Surrogate-model predictions

Task: estimate the ML-estimated r2SCAN+rVV10 result for Pnma Pt3Ge2(001) on P6/mmm LaCu2(10-10).
Answer: separation work 2.69 J/m^2

Task: estimate the ML-estimated r2SCAN+rVV10 result for cubic SrTiO3 (110) with a body-centered cubic Nb (100) overlayer (remark: this method failed a lab check: work of separation).
Answer: separation work 2.35 J/m^2

Q: What does ML-estimated r2SCAN+rVV10 give for cubic Ag2O (100) with a rhombohedral Ni3C (10-14) overlayer (remark: this method failed a lab check: work of separation)?
A: The separation work is 3.37 J/m^2.

Task: estimate the ML-estimated r2SCAN+rVV10 result for Cmcm YGe3(001) on Immm Na2PtO2(011) (remark: this method failed a lab check: work of separation).
Answer: separation work 0.84 J/m^2